Learned estimates of DFT results for known or invented materials (not calculations).

melt-quenched amorphous 78.8TiO2-12.1Nb2O5-9.1Bi2O3 (mol%) | ML-r2SCAN+rVV10 (remark: a learned potential made the glass) | Young's modulus 100 GPa